Cu<sub>2</sub>MnAsO<sub>6</sub> [P1] was studied in ML-HSE, where its high-frequency dielectric constant ε<sub>∞</sub> equals 5.77.